Source of all values: a machine-learned model estimating the named method's output, not calculations or measurements. Some random noise has been added.

Within the ML-estimated HSE06 approximation, the binding energy (positive if they attract) (between neutral defects) for the complex formed by an oxygen monovacancy and the titanium interstitial (V_O–Ti_i) in HfO4Si (I4_1/amd, tetragonal) takes the value 2.92 eV.
What does ML-estimated HSE06 give for the binding energy (neutral pair from neutral constituents, energy cost of separating the pair) of the rhenium-copper pair (Re_Mg–Cuᵢ) in MgO? 0.79 eV.
The ML-estimated HSE06 complex binding energy (neutral pair from neutral constituents, energy cost of separating the pair) for Sc(i)-Mn(i) in aluminum nitride is 1.04 eV.
Note that the ML-estimated HSE06 E_bind (positive means attraction) for neutral pair from neutral constituents for the (V_Sn + H_O) complex in rutile SnO₂ (P4₂/mnm, no. 136) is 3.8 eV.
In the case of a tantalum–lithium defect pair (Ta<sub>La</sub>–Li<sub>La</sub>) in rhombohedral perovskite lanthanum aluminum oxide, the complex binding energy for neutral pair from neutral constituents (energy released on pairing) from ML-estimated HSE06 is about 4.7 eV.
The table lists the ML-estimated HSE06 pair binding energy (neutral pair from neutral constituents, energy released on pairing) for the Br–S complex (Br_O–S_O) in rutile tin dioxide as 0.0 eV.
Q: What is the ML-estimated HSE06 pair binding energy (positive = bound) for neutral pair from neutral constituents for Pdᵢ–As(O) in cubic Y₂O₃ (Ia3̄)? A: about 4.0 eV.
Method: ML-estimated HSE06; property: binding energy E<sub>b</sub> (energy released on pairing) for neutral defects; structure: Si at the Ga position adjacent to W in an interstitial position in zinc-blende GaP; value: about 0.40 eV.
The ML-estimated HSE06 pair binding energy for neutral defects (energy cost of separating the pair) for a vacancy of Hf next to Na on Zr's site in HfZrO4 (Pc, an ordered alloy) is 0.1 eV.
